Estimated by a model fitted to DFT

We ran estimated HSE06 on a complex of Cu substituting for Hf and Lu substituting for Hf in monoclinic HfO2 (remark: shallow levels aren't counted) and found that its depth of the -1/-2 level below the CBM is 4.28 eV.